AlMg₃Rh₂(1 1 1) slab [Fd3̄m] by ML-RPBE => RPBE ΔE_ads(*Cl) -2.1 eV